A machine-learned model estimated all of the following values to approximate the stated functional; they are not calculations or measurements. Some random noise has been added.

Evaluating the segregation energy (dopant energy at the best interface site minus that inside the semiconductor) for one Zr atom in an interstitial position at the buried interface of La-covered Si(111) (remark: an idealized interface) with surrogate r2SCAN meta-GGA gives -2.01 eV.
System: a single Ni interstitial at the interface between ZrW₂ and Si(110) (remark: an idealized interface); functional: surrogate r2SCAN meta-GGA; solute segregation energy (energy with the dopant at its preferred interface site less that with it in the semiconductor): -1.8 eV.
Next is a single Li interstitial attached to a cluster of three N substituted next to a vacancy in diamond cubic Si (Fd-3m), where surrogate HSE06 hybrid DFT puts the neutral-interstitial binding energy at 1.98 eV.
Within surrogate HSE06 hybrid DFT, the E_bind (positive if bound) for neutral pair from neutral constituents for Ru on Si's site next to interstitial S in Si2N2O (Cmc21) comes to 2.56 eV.
With exchange and correlation described by surrogate HSE06 hybrid DFT, the binding energy (positive if they attract) (between neutral defects) for the Bi_O–Ti_Ge pair in α-quartz germanium dioxide is about -0.65 eV.
The surrogate HSE06 hybrid DFT result for the pair binding energy of Sb occupying one Mo site next to an extra S atom on the monolayer in MoS₂ monolayer (remark: all defects neutral) is 1.0 eV.
Entry for a pair made of In replacing Ge and a Sc interstitial defect (In_Ge–Sc_i) in zinc-blende SiGe (ordered alloy structure): surrogate HSE06 hybrid DFT E_bind (positive means attraction) for neutral defects = 2.0 eV.
With exchange and correlation described by surrogate r2SCAN meta-GGA, the interface segregation energy (lowest-energy interface site minus semiconductor bulk site) for C on a host lattice site at the plane of contact between TiSi₂ and Ge(001) (remark: an idealized interface) is -1.39 eV.
According to surrogate HSE06 hybrid DFT, the binding energy (positive if they attract) (between neutral defects) for copper incorporated on the silicon sublattice neighboring platinum in an interstitial position in sinoite (disilicon dinitride oxide) equals 5.2 eV.
Surrogate r2SCAN meta-GGA puts the segregation energy (negative when the best interface site is more stable than a site inside the semiconductor) for interstitial C at the interface of Si(001) with an overlayer of RhBi (remark: an idealized interface) at about -2.3 eV.
Going by surrogate HSE06 hybrid DFT, the binding energy for neutral defects (energy released on pairing) for antimony on the silicon site neighboring platinum in an interstitial position in zinc blende Si$_{0.5}$Ge$_{0.5}$ (ordered arrangement of the alloy atoms) should be about 0.6 eV.
Result for one Au atom in an interstitial position in the interfacial region of NbCr₂/Si(111) (remark: an idealized interface), surrogate r2SCAN meta-GGA level, segregation energy (energy change on moving the dopant from inside the semiconductor to its most stable interface site): about -2.6 eV.
For an In_Sn-Znᵢ pair in rutile O₂Sn, the pairing energy (neutral pair from neutral constituents, positive means attraction) at the surrogate HSE06 hybrid DFT level of theory is 3.3 eV.
[surrogate HSE06 hybrid DFT] The E_bind (neutral pair from neutral constituents, energy released on pairing) for the antimony-hafnium pair (Sb_Si–Hf_Si) in zirconium silicate (#141) is 0.8 eV.
